Machine-learning estimates, not calculations

- β-Ga2O3, barium substituting for gallium paired with silicon at a gallium site: estimated HSE06 binding energy evaluated at the host's own trapped hole's level 0.17 eV
- HfO2 (space group Pca21), Na interstitial directly beside Hf at a site normally held by O: ML-predicted HSE06 (remark: shallow levels aren't counted) transition level above valence band (-1/-3) 5.67 eV